Values estimated by a neural network (not simulated directly)

Calculations on the (01-18) surface of Zr6Fe7 (R-3m) with ML-DFT-r2SCAN yield a work function Φ of 3.69 eV.
Calculations on KTiRu₂O₆(011) (P1) with ML-DFT-r2SCAN yield a work function Φ of 3.76 eV.
Calculations on the (001) surface of Y3Rh3Ga8 (Immm) with ML-DFT-r2SCAN yield a work function Φ of 3.77 eV.
With ML-r²SCAN+rVV10, we obtain for the (11-1) surface of IrTe2 (P21/c) a work function Φ of 4.92 eV.
With ML-DFT-r2SCAN, we obtain for ScTaOs₂(210) (Fm3̄m) a work function Φ of 3.82 eV.
With ML-DFT-r2SCAN, we obtain for ordered PdIn₀.₂₅Ga₀.₇₅(101̄0) (R3) a work function Φ of 4.54 eV.
Calculations on Sr₅Zr₆Bi₈Sb₃(112) (Immm) with ML-DFT-r2SCAN yield a work function Φ of 3.69 eV.
With ML-DFT-r2SCAN, we obtain for the (001) surface of La2Y3Rh2 (C2/m) a work function Φ of 2.82 eV.
Calculations on CuRhTeO₆(202̄1) (P3̄1c) with ML-DFT-r2SCAN yield a work function Φ of 6.33 eV.
With ML-DFT-r2SCAN, we obtain for TiNbTc(112̄0) (P3m1) a work function Φ of 4.47 eV.
With ML-DFT-r2SCAN, we obtain for Nb₂Pd₂Bi(0001) (P3̄m1) a work function Φ of 4.30 eV.
Calculations on the (110) surface of Sc2Al2Co3IrPt2 (Cm) with ML-DFT-r2SCAN yield a work function Φ of 3.91 eV.
With ML-DFT-r2SCAN, we obtain for MgPd₂Cu₂(111̄) (C2/m) a work function Φ of 4.16 eV.
With ML-DFT-r2SCAN, we obtain for Gd₂Os(001) (I4/mmm) a work function Φ of 3.07 eV.
With ML-DFT-r2SCAN, we obtain for Pd₆Zn₅(110) (I4̄3m) a work function Φ of 4.60 eV.
With ML-DFT-r2SCAN, we obtain for SrZn₂GaSi(110) (I4mm) a work function Φ of 3.58 eV.